Machine-learning estimates, not calculations

| Crystal | Method | Work of separation [J/m²] |
|---|---|---|
| tetragonal BaSrTi2O6(110) [perovskite (100)]/cubic Cu3TaS4(100) | ML-estimated r²SCAN+rVV10 | 1.07 |
| body-centered cubic W(110)/cubic ScSe(100) | ML-estimated r²SCAN+rVV10 | 2.09 |